Learned estimates of DFT results for real and hypothetical materials.

When Au2SiSe3 (#9) is calculated with ML-r2SCAN meta-GGA, the conduction-band effective mass is 0.41 mₑ.
When Ba3NaF7 (#63) is calculated with ML-r2SCAN meta-GGA, the conduction-band effective mass is 0.56 mₑ.
When CaSn3I8 (R-3m) is calculated with ML-r²SCAN+rVV10, the conduction-band effective mass is 0.44 mₑ.
We ran ML-r²SCAN+rVV10 on Ba3SiSe5 (#62) and found that its conduction-band effective mass is 0.99 mₑ.
We ran ML-r²SCAN+rVV10 on Sn9Ge3H8S4N12F12 (#14) and found that its conduction-band effective mass is 0.65 mₑ.
We ran ML-r2SCAN meta-GGA on Bi5GaGeSi5O21 (#1) and found that its conduction-band effective mass is 1.05 mₑ.
When Ba3InAs3 (#64) is calculated with ML-r²SCAN+rVV10, the conduction-band effective mass is 0.57 mₑ.
We ran ML-r²SCAN+rVV10 on Cs6BaCl8 (#225) and found that its conduction-band effective mass is 0.47 mₑ.
We ran ML-r²SCAN+rVV10 on Cs2TaCl4F2 (#72) and found that its conduction-band effective mass is 17.5 mₑ.
When Fe2MoO6 (#60) is calculated with ML-r²SCAN+U, the conduction-band effective mass is 3.2 mₑ.
We ran ML-r²SCAN+rVV10 on S24H14O4 (#44) and found that its conduction-band effective mass is 4.2 mₑ.
We ran ML-r2SCAN meta-GGA on CsInF3 (#225) and found that its conduction-band effective mass is 0.62 mₑ.